Estimated by a model fitted to DFT

With ML-r2SCAN+rVV10, we obtain for Sr(10-10) on a MgV<sub>2</sub>O<sub>6</sub>(10-1) substrate (remark: this method failed a lab check: work of separation) a work of separation (WoS) of 2.44 J/m².
With ML-r2SCAN+rVV10, we obtain for V(100) on a CdZnTe<sub>2</sub>(100) [zincblende (110)] substrate (remark: this method failed a lab check: work of separation) a work of separation (WoS) of 1.74 J/m².
Calculations on Ti<sub>3</sub>Ge(110) on a Pd<sub>16</sub>S<sub>7</sub>(110) substrate with ML-r2SCAN+rVV10 yield a work of separation (WoS) of 3.82 J/m².
Calculations on CuAu<sub>3</sub>(110) on a SrHfO<sub>3</sub>(001) substrate with ML-r2SCAN+rVV10 (remark: this method failed a lab check: work of separation) yield a work of separation (WoS) of 1.54 J/m².
With ML-r2SCAN+rVV10, we obtain for As<sub>2</sub>Te<sub>3</sub>(001) on a Li<sub>3</sub>PO<sub>4</sub>(100) substrate a work of separation (WoS) of 0.24 J/m².
With ML-r2SCAN+rVV10, we obtain for LaTe(100) on a Sc<sub>2</sub>C(01-11) substrate a work of separation (WoS) of 1.09 J/m².
With ML-r2SCAN+rVV10, we obtain for NbSi<sub>2</sub>(10-10) on an YB<sub>12</sub>(110) substrate a work of separation (WoS) of 3.45 J/m².
With ML-r2SCAN+rVV10, we obtain for Zr<sub>2</sub>Ni(211) on a V(100) substrate a work of separation (WoS) of 4.24 J/m².
With ML-r2SCAN+rVV10, we obtain for MgAg(110) on a HfTe<sub>2</sub>(0001) substrate a work of separation (WoS) of 0.78 J/m².
With ML-r2SCAN+rVV10, we obtain for Co<sub>2</sub>MnGa(110) on a trigonal SiO<sub>2</sub>(01-11) substrate (remark: this method failed a lab check: work of separation) a work of separation (WoS) of 1.71 J/m².
With ML-r2SCAN+rVV10, we obtain for Fe(110) on a Nb(110) substrate a work of separation (WoS) of 5.04 J/m².
With ML-r2SCAN+rVV10, we obtain for Cs(110) on a PdGe(101) substrate a work of separation (WoS) of 1.12 J/m².
Calculations on BaO<sub>2</sub>H<sub>2</sub>(001) on a La<sub>3</sub>TaO<sub>7</sub>(110) substrate with ML-r2SCAN+rVV10 yield a work of separation (WoS) of 1.3 J/m².
Calculations on Hf<sub>2</sub>Si(101) on a FeCo(110) substrate with ML-r2SCAN+rVV10 yield a work of separation (WoS) of 3.7 J/m².
With ML-r2SCAN+rVV10, we obtain for ScSi(001) on an AlN(10-10) substrate (remark: this method failed a lab check: work of separation) a work of separation (WoS) of 2.63 J/m².
Calculations on Ti<sub>8</sub>C<sub>5</sub>(01-12) on a BaSnO<sub>3</sub>(110) substrate with ML-r2SCAN+rVV10 (remark: this method failed a lab check: work of separation) yield a work of separation (WoS) of 3.9 J/m².
With ML-r2SCAN+rVV10, we obtain for NiGe(001) on a TiGa<sub>3</sub>(001) substrate a work of separation (WoS) of 2.61 J/m².
With ML-r2SCAN+rVV10, we obtain for SrHg(110) on a Nb<sub>3</sub>B<sub>2</sub>(110) substrate a work of separation (WoS) of 2.29 J/m².
Calculations on Pca21 HfO2(100) on I222 Ag2BaSnS4(001) with ML-r2SCAN+rVV10 yield a work of separation (WoS) of 0.64 J/m².
Calculations on RuAl(100) on a BaB<sub>2</sub>O<sub>4</sub>(11-20) substrate with ML-r2SCAN+rVV10 (remark: this method failed a lab check: work of separation) yield a work of separation (WoS) of 1.24 J/m².
With ML-r2SCAN+rVV10, we obtain for CuAl<sub>2</sub>(110) on a PtSe<sub>2</sub>(0001) substrate a work of separation (WoS) of 0.83 J/m².
Calculations on Rh(111) on a LaInO<sub>3</sub>(110) substrate with ML-r2SCAN+rVV10 (remark: this method failed a lab check: work of separation) yield a work of separation (WoS) of 1.52 J/m².
With ML-r2SCAN+rVV10, we obtain for Pbcn FeAl3Si2(110) on R-3m KLaTe2(01-12) (remark: this method failed a lab check: work of separation) a work of separation (WoS) of 0.74 J/m².
Calculations on I4/mmm Hf3Te2(001) on I41/amd CaCrO4(101) with ML-r2SCAN+rVV10 (remark: this method failed a lab check: work of separation) yield a work of separation (WoS) of 0.33 J/m².